Estimated by a model fitted to DFT

With ML-estimated r2SCAN+rVV10, we obtain for Im-3m W(111) on P6/mmm YCo5(0001) an interface separation energy of 5 J/m^2.
With ML-estimated r2SCAN+rVV10, we obtain for PrH₂(111) grown on Sm₂O₂Te(101) (remark: this method failed a lab check: work of separation) an interface separation energy of 1.2 J/m^2.
With ML-estimated r2SCAN+rVV10, we obtain for NbP(101) grown on TbPO₄(100) (remark: this method failed a lab check: work of separation) an interface separation energy of 1.1 J/m^2.
With ML-estimated r2SCAN+rVV10, we obtain for RbSmSe₂(0001) grown on Xe(100) an interface separation energy of 0.1 J/m^2.
With ML-estimated r2SCAN+rVV10, we obtain for Pm-3m Fe4N(110) on Pnma LaFeO3(100) (remark: this method failed a lab check: work of separation) an interface separation energy of 2.2 J/m^2.
Calculations on PtSn(101̄0) grown on Er(101̄0) with ML-estimated r2SCAN+rVV10 yield an interface separation energy of 3.2 J/m^2.
Calculations on CuPd(110) on top of B-terminated aluminium diboride-type NbB₂(0001) with ML-estimated r2SCAN+rVV10 (remark: this method has passed no lab check, and failed one on pairs that react) yield a work of interfacial separation per unit area of 3.7 J/m^2.
Calculations on Pmc21 ScAlN2(110) [wurtzite (10-10)] on Cmc21 Sr2Nb2O7(010) with ML-estimated r2SCAN+rVV10 yield an interface separation energy of 1.4 J/m^2.
Calculations on Na(110) grown on LaBi(100) with ML-estimated r2SCAN+rVV10 yield an interface separation energy of 0.7 J/m^2.
With ML-estimated r2SCAN+rVV10, we obtain for AlN(112̄0) grown on Sr₂Si(001) an interface separation energy of 1 J/m^2.
With ML-estimated r2SCAN+rVV10, we obtain for FePt(100) grown on YIr₂(111) an interface separation energy of 3.7 J/m^2.
With ML-estimated r2SCAN+rVV10, we obtain for ZnAl₂O₄(100) grown on PbZrO₃(001) an interface separation energy of 2.2 J/m^2.
With ML-estimated r2SCAN+rVV10, we obtain for TaGe₂(101̄0) grown on SrGd₂O₄(001) (remark: this method failed a lab check: work of separation) an interface separation energy of 1.8 J/m^2.
With ML-estimated r2SCAN+rVV10, we obtain for Ca(001) on Zr-ended SrZrO3(010) (orthorhombic perovskite structure) (remark: this method failed a lab check: a work of adhesion's change between two substrates) a work of interfacial separation per unit area of 1.1 J/m^2.
Calculations on Pt(111) grown on RbHoSe₂(101̄4) with ML-estimated r2SCAN+rVV10 (remark: this method failed a lab check: work of separation) yield an interface separation energy of 1.4 J/m^2.
Calculations on TiIr₃(110) grown on Fe₄N(110) with ML-estimated r2SCAN+rVV10 yield an interface separation energy of 6.4 J/m^2.
Calculations on Ge₂As₂Te₅(0001) grown on Li₃P(0001) with ML-estimated r2SCAN+rVV10 yield an interface separation energy of 0.6 J/m^2.
Calculations on Nb₃B₄(101) grown on Au(100) with ML-estimated r2SCAN+rVV10 yield an interface separation energy of 3.3 J/m^2.
With ML-estimated r2SCAN+rVV10, we obtain for Y₂C(101̄4) grown on ZrSi₂(010) an interface separation energy of 3.3 J/m^2.
With ML-estimated r2SCAN+rVV10, we obtain for P6222 NbSi2(0001) on Pm-3m Ti3AlN(100) an interface separation energy of 3.6 J/m^2.
With ML-estimated r2SCAN+rVV10, we obtain for NiS(022̄1) grown on HgCdTe₂(100) [zincblende (110)] (remark: this method failed a lab check: work of separation) an interface separation energy of 0.5 J/m^2.
Calculations on R-3m CaCN2(11-20) on Fm-3m NiO(100) with ML-estimated r2SCAN+rVV10 yield an interface separation energy of 0.9 J/m^2.
Calculations on Cmcm ZrSi(111) on Fm-3m Ir(100) with ML-estimated r2SCAN+rVV10 yield an interface separation energy of 4.9 J/m^2.
With ML-estimated r2SCAN+rVV10, we obtain for P-4m2 InGaAs2(001) [zincblende (100)] on P-4m2 Ga2AsP(100) [zincblende (110)] an interface separation energy of 0.9 J/m^2.
Calculations on TbMg(100) grown on ZrPtGe(001) with ML-estimated r2SCAN+rVV10 yield an interface separation energy of 3.2 J/m^2.
With ML-estimated r2SCAN+rVV10, we obtain for Ti₂AlN(0001) grown on NbAs₂(001) an interface separation energy of 4.2 J/m^2.
With ML-estimated r2SCAN+rVV10, we obtain for SrNbO₃(010) grown on La₂Si₂O₇(001) (remark: this method failed a lab check: work of separation) an interface separation energy of 1.4 J/m^2.
With ML-estimated r2SCAN+rVV10, we obtain for CuAu(101) on top of FeB-type ZrSi(111) (remark: this method has passed no lab check, and failed one on pairs that react) a work of interfacial separation per unit area of 2.6 J/m^2.
Calculations on Mo₅Si₃(110) grown on NaH(100) with ML-estimated r2SCAN+rVV10 (remark: this method failed a lab check: work of separation) yield an interface separation energy of 1.3 J/m^2.
With ML-estimated r2SCAN+rVV10, we obtain for Al(110) grown on NiSi(011) an interface separation energy of 2.4 J/m^2.
Calculations on P-3m1 PtTe2(0001) on R-3m NaHF2(01-12) with ML-estimated r2SCAN+rVV10 (remark: this method failed a lab check: work of separation) yield an interface separation energy of 0.2 J/m^2.
With ML-estimated r2SCAN+rVV10, we obtain for NiTe₂(0001) grown on TbZn(111) an interface separation energy of 2.5 J/m^2.